At the ML-r²SCAN+rVV10 with HSE06 band edges level, Pt (111) deposited on ScAlN2 (100) [wurtzite (11-20)] (remark: this method failed a lab check) shows an n-type Schottky barrier of 2.6 eV.

According to ML-r²SCAN+rVV10, InGa3N4 (010) [wurtzite (11-20)]/cubic ZnS (110), lattice match 3 (remark: this method failed a lab check) has a work of separation of 0.9 J/m2.

At the ML-r2SCAN level, La6FePd2 (#14) shows a predicted Eg of 0.0 eV.

At the ML-r²SCAN with HSE06's shift level, a-S35Si35Ti30 (remark: a learned potential made the glass; this method failed a lab check) shows a predicted optical band gap Eg from the Tauc plot of 2.0 eV.

According to ML-r2SCAN, GaN (10-10) covered by Sc5Si3 has a specific interfacial energy of -0.2 J/m2.

At the ML-r2SCAN level, Mn3SiN2 (#11) shows a mean linear CTE at 300 K of 11 ppm/K.

At the ML-r²SCAN+rVV10 level, C9H11I2SO2 (#12) shows a shear modulus G of 5 GPa.

At the ML-r2SCAN level, the TbPd4Au(100) surface (#216) shows an E_vac − EF of 4.6 eV.